Surrogate-model predictions

{"formula": "rutile IrO2(110)/orthorhombic PtGe2(101)", "xc": "ML-predicted r2SCAN+rVV10", "work of interfacial separation [J/m²]": 2.16}